Approximate values from a learned model for materials that may not exist

Calculations on tetragonal Ba5Tb8Zn4O21 (barium terbium zinc oxide) (No. 87) with ML-DFT-r2SCAN yield a highest zone-centre LO frequency of 606 cm^-1.
Calculations on SrAgAs (P63/mmc) with ML-r2SCAN+rVV10 yield a highest zone-centre LO frequency of 196 cm^-1.
Calculations on monoclinic InSCN (No. 12) with ML-DFT-r2SCAN yield a highest zone-centre LO frequency of 2406 cm^-1.
With ML-DFT-r2SCAN, we obtain for monoclinic Sr3TaNbO8 (strontium tantalum niobium oxide) (No. 15) a highest zone-centre LO frequency of 835 cm^-1.
Calculations on orthorhombic SrCu2Se2 (strontium copper selenide) (No. 70) with ML-DFT-r2SCAN yield a highest zone-centre LO frequency of 215 cm^-1.
With ML-DFT-r2SCAN, we obtain for rhombohedral Ba2CdC6O6N6 (No. 148) a highest zone-centre LO frequency of 1641 cm^-1.
With ML-r2SCAN+rVV10, we obtain for CuV2H12 (P-1) a highest zone-centre LO frequency of 2272 cm^-1.
With ML-DFT-r2SCAN, we obtain for tetragonal HgMgS2 (mercury magnesium sulfide) (No. 122) a highest zone-centre LO frequency of 378 cm^-1.
With ML-DFT-r2SCAN, we obtain for tetragonal NdVO4 (neodymium vanadate) (No. 141) a highest zone-centre LO frequency of 949 cm^-1.
Calculations on Cu2CoO3 (Cmce) with ML-r2SCAN+U yield a highest zone-centre LO frequency of 617 cm^-1.
With ML-DFT-r2SCAN, we obtain for monoclinic GdY15Se24 (gadolinium yttrium selenide) (No. 5) a highest zone-centre LO frequency of 242 cm^-1.
With ML-r2SCAN+U+rVV10, we obtain for Mn3PdO8 (R-3m) a highest zone-centre LO frequency of 667 cm^-1.